Approximate values from a learned model for possibly hypothetical materials (not calculations):

iron aluminum antimonide Fe₃AlSb₄ (P4̄3m, No. 215); ML-r²SCAN+rVV10; orientation-averaged linear expansion coefficient α(300 K) 8.0 ppm/°C
zirconium platinum silicide Zr₂PtSi₂ (Immm, No. 71); ML-r2SCAN; orientation-averaged linear expansion coefficient α(300 K) 7.8 ppm/°C
Sb₂Te₂S (R3̄m, No. 166); ML-r²SCAN+rVV10; orientation-averaged linear expansion coefficient α(300 K) 16.6 ppm/°C
LiScBi₂Se₄S (P2, No. 3); ML-r²SCAN+rVV10; orientation-averaged linear expansion coefficient α(300 K) 16.3 ppm/°C
CuAu-type NbIr; ML-r2SCAN; orientation-averaged linear expansion coefficient α(300 K) 7.3 ppm/°C
InY(BO₃)₂ (Pmn2₁, No. 31); ML-r²SCAN, quasi-harmonic to first order; r²SCAN orientation-averaged coefficient of linear thermal expansion at 300 K 5.1 ppm/°C
lutetium tungsten oxide Lu₆WO₁₂ (P1, No. 1); ML-r²SCAN, quasi-harmonic to first order; r²SCAN orientation-averaged coefficient of linear thermal expansion at 300 K 7.4 ppm/°C
calcium molybdenum oxide Ca₂MoO₄ (Fd3̄m, No. 227); ML-r²SCAN, quasi-harmonic to first order; r²SCAN orientation-averaged coefficient of linear thermal expansion at 300 K 5.5 ppm/°C
Mo₂Se₃S (P6̄m2, No. 187); ML-r²SCAN+rVV10; orientation-averaged linear expansion coefficient α(300 K) 7.8 ppm/°C
Ca₄TiS₃O₁₅ (C2/c, No. 15); ML-r2SCAN; orientation-averaged linear expansion coefficient α(300 K) 13.0 ppm/°C
In4GeS4 (Pa-3); ML-r2SCAN; orientation-averaged linear expansion coefficient α(300 K) 7.0 ppm/°C
Na₂Ta₂NbAuO₈ (P1̄, No. 2); ML-r²SCAN, quasi-harmonic to first order; r²SCAN orientation-averaged coefficient of linear thermal expansion at 300 K 6.4 ppm/°C
SCo3 (P63/mmc); ML-r2SCAN; orientation-averaged linear expansion coefficient α(300 K) 16.5 ppm/°C
barium silver scandium sulfide BaAgScS₃ (Cmcm, No. 63); ML-r2SCAN; orientation-averaged linear expansion coefficient α(300 K) 16.4 ppm/°C
Al₂SbN (P4̄m2, No. 115); ML-r²SCAN+rVV10, quasi-harmonic to first order; r²SCAN orientation-averaged coefficient of linear thermal expansion at 300 K 5.5 ppm/°C
Be₂SnSiSb₄ (I4̄, No. 82); ML-r²SCAN, quasi-harmonic to first order; r²SCAN orientation-averaged coefficient of linear thermal expansion at 300 K 6.3 ppm/°C
Ba-Hf-Ti-Rh compound Ba₂Hf₃TiRh₅ (P4mm, No. 99); ML-r²SCAN, quasi-harmonic to first order; r²SCAN orientation-averaged coefficient of linear thermal expansion at 300 K 10.1 ppm/°C
HoBeB₃O₇ (Pc, No. 7); ML-r²SCAN, quasi-harmonic to first order; r²SCAN orientation-averaged coefficient of linear thermal expansion at 300 K 5.5 ppm/°C
Al-Ni compound AlNi₃ (Pm3̄m, No. 221); ML-r²SCAN, quasi-harmonic to first order; r²SCAN orientation-averaged coefficient of linear thermal expansion at 300 K 10.8 ppm/°C
HfGe2C2 (P4/mbm); ML-r²SCAN, quasi-harmonic to first order; r²SCAN orientation-averaged coefficient of linear thermal expansion at 300 K 7.7 ppm/°C
Al₉V₃Cu₄Sn₈P₈ (P4̄m2, No. 115); ML-r2SCAN; orientation-averaged linear expansion coefficient α(300 K) 8.8 ppm/°C
barium yttrium oxide (Ima2, No. 46); ML-r2SCAN; orientation-averaged linear expansion coefficient α(300 K) 9.5 ppm/°C
Zr₂Mn₃NbAlB₉ (Pmmm, No. 47); ML-r²SCAN, quasi-harmonic to first order; r²SCAN orientation-averaged coefficient of linear thermal expansion at 300 K 7.0 ppm/°C
Rh-Ag compound Rh₃Ag₁₃ (P4/mmm, No. 123); ML-r²SCAN, quasi-harmonic to first order; r²SCAN orientation-averaged coefficient of linear thermal expansion at 300 K 16.6 ppm/°C